Machine-learning estimates, not calculations

compound  method  remark  ideal work of separation (W_sep) [J/m^2]
Fm-3m Li2Se (111)/Fm-3m Cs2ZrCl6 (110) interface  estimated r2SCAN+rVV10  -  0.2
P4_2/mnm MoO2 (100)/P3_221 SiO2 (01-11) interface  estimated r2SCAN+rVV10  this method failed a lab check: work of separation  1.4
P6_3/mcm Nb5N6 (0001)/P-31m SrSb2O6 (11-20) interface  estimated r2SCAN+rVV10  this method failed a lab check: work of separation  3.1
P2_1/c MoO2 (100)/P6/mmm NbAu2 (10-11) interface  estimated r2SCAN+rVV10  -  2.4
R-3m B13C2 (0001)/Pnnm CrB4 (001) interface  estimated r2SCAN+rVV10  -  4.9
Fddd Sc2Te3 (001)/P-43m Cu3TaTe4 (110) interface  estimated r2SCAN+rVV10  -  0.7
Fm-3m YB12 (110)/P-31m BaSb2O6 (10-11) interface  estimated r2SCAN+rVV10  this method failed a lab check: work of separation  2.5
Pnma LaScO3 (001)/Pm-3m KMgH3 (110) interface  estimated r2SCAN+rVV10  -  1.9